crystal	symmetry	system	method	remark	(+1/0) defect level above the top of the valence band [eV]
Ga5Bi3O12	Ia-3d	Pb substitutional on Bi	ML-r²SCAN with HSE06 band edges	further charges may be stable	1.1
La2ZnPtO6	P21/c	Mg on La's site	ML-r²SCAN with HSE06 band edges	further charges may be stable	0.4
CuSrSF	P4/nmm	interstitial H atom	ML-r²SCAN with HSE06 band edges	further charges may be stable	1.2
SrAg2SiS4	I222	interstitial H	ML-r²SCAN with HSE06 band edges	further charges may be stable	0.4
HoGa31O48	P1	Fe on O's site	ML-DD-RSH-CAM	further charges may be stable; 4f levels left out	4.4
AlP	F-43m	Ca substitutional on Al	ML-HSE06	further charges may be stable	0.2
ZnSnAs2	I-42d	Zn vacancy	ML-HSE06	further charges may be stable	0.2
SrGe4O9	P321	Sb substitutional on Ge	ML-r²SCAN with HSE06 band edges	further charges may be stable	4.3
CuLa3SiSe7	P6_3	Co substitutional on Cu	ML-r²SCAN+rVV10 with HSE06 band edges	further charges may be stable	1.3
Fr3IrF6	C2/m	V on Ir's site	ML-r²SCAN with HSE06 band edges	further charges may be stable	1.7
Al2Cu2Te3S	C2	Ni substitutional on Cu	ML-HSE06	further charges may be stable	0.4
Ba3SrZn2W2O12	R3m	Ho on Sr's site	ML-HSE06	further charges may be stable; 4f levels left out	3.9